These calculated values have been blurred a little, so none is exact

Task: estimate the approximate HSE06 result for Be on Si's site next to P on C's site in 4H-SiC.
Answer: 0/-1 level relative to the VBM 0.79 eV